These calculated values have been blurred a little, so none is exact

formula & symmetry & system & theory & remark & result \\
\hline
HfO2 & Pca21 & Sc on Hf's site & approximate DFT-HSE06 & the host may rearrange around Sc_Hf(+1) & E(+1/0) - E_VBM 0.31 eV \\
alpha-tin monoxide & - & Ga–Y complex (Ga_Sn–Y_Sn) & approximate DFT-HSE06 & - & E_CBM - E(+2/0) 0.27 eV \\
baddeleyite (zirconia) & - & Ge–vacancy complex (Ge_Zr–V_Zr) & approximate DFT-HSE06 & the host may rearrange around Ge_Zr–v_Zr(0); the host may rearrange around v_Zr(0); v_Zr can rearrange into a lower defect & complex binding energy for neutral defects (> 0 is attractive) 0.66 eV \\
disilicon dinitride oxide & Cmc21, no. 36 & F–H complex (F_O–H_i) & approximate DFT-HSE06 & the host may rearrange around F_O–H_i(0) & E(0/-2) - E_VBM 5.3 eV \\
h-boron nitride & P63/mmc, no. 194 & Mg–Si complex (Mg_B–Si_B) & approximate DFT-HSE06 & - & complex binding energy for neutral defects (> 0 is attractive) 2.41 eV \\
tetragonal rutile tin dioxide & - & N–Ta complex (N_O–Ta_Sn) & approximate DFT-HSE06 & - & complex binding energy for neutral defects (> 0 is attractive) 1.77 eV \\
zinc oxide & - & Fe hopping between interstitial positions, charge state +2, unpaired electrons: 4 & approximate DFT-r2SCAN & - & energy barrier for migration within the (0 0 1) plane 0.44 eV \\
rhodium & - & Mn–vacancy pair moving on the Rh sublattice & approximate DFT-r2SCAN & - & ΔE_m for 3D migration 1.83 eV \\
ordered Hf0.5Zr0.5O2 & Pc, no. 7 & Sc–Ti complex (Sc_Hf–Ti_Hf), alloy with ordered site occupancy & approximate DFT-HSE06 & - & complex binding energy for Sc_Hf^-1 + Ti_Hf^-1 → (Sc_Hf–Ti_Hf)^-2 (> 0 is attractive) -0.16 eV \\
alpha-alumina & R-3c, no. 167 & Ga–O complex (Ga_Al–O_i) & approximate DFT-HSE06 & - & E(0/-2) - E_VBM 4.17 eV \\
alpha-quartz GeO2 & P3121 & Si on Ge's site next to Y on Ge's site & approximate DFT-HSE06 & Si_Ge–Y_Ge can rearrange into a lower defect; Y_Ge can rearrange into a lower defect & complex binding energy for Si_Ge^0 + Y_Ge^0 → (Si_Ge–Y_Ge)^0 (> 0 is attractive) -0.04 eV \\
aluminum nitride & - & Be–Zn complex (Be_Al–Zn_Al) & approximate DFT-HSE06 & - & E(-1/-2) - E_VBM 2.11 eV \\